Output of a DFT surrogate for real and hypothetical materials:

formula  functional  remark  work of separation [J/m²]
orthorhombic YGe3 (010) covered by Ruddlesden-Popper Ba2ZrS4 (001)  ML-r2SCAN+rVV10  this method failed a lab check  1.23
I4/mcm CuAl2(101) on R-3m LiPb(10-11)  ML-r2SCAN+rVV10  this method failed a lab check  1.43
chalcopyrite CaGeN2 (110) covered by trigonal MgI2 (0001)  ML-r2SCAN+rVV10  this method failed a lab check  0.27
P63/mmc Ru2B3(10-12) on Fm-3m LaSe(100)  ML-r2SCAN+rVV10  this method failed a lab check  2.39
C2/c Pd5B2(201) on P21 HfZrO4(001) [ferroelectric hafnia (100)]  ML-r2SCAN+rVV10  this method failed a lab check  1.37
cubic Dy2O3 (110) covered by cubic Xe (111)  ML-r2SCAN+rVV10  this method failed a lab check  0.20
rhombohedral CaPtF6 (11-20) covered by cubic Fe (110)  ML-r2SCAN+rVV10  this method failed a lab check  2.77
tetragonal SrMoO4 (001) covered by cubic LiZn (111)  ML-r2SCAN+rVV10  this method failed a lab check  0.72
orthorhombic Ba2ZnAs2 (010) covered by tetragonal CuBSe2 (110)  ML-r2SCAN+rVV10  this method failed a lab check  0.50
rhombohedral GeTe (11-20) covered by antifluorite Ir2P (111), lattice match 2  ML-r2SCAN+rVV10  this method failed a lab check  1.92
orthorhombic Pt3Ge2 (100) covered by cubic AlP (100)  ML-r2SCAN+rVV10  this method failed a lab check  2.85
cubic ZrO2 (110) covered by hexagonal Y5Ge3 (10-10), lattice match 2  ML-r2SCAN+rVV10  this method failed a lab check  2.17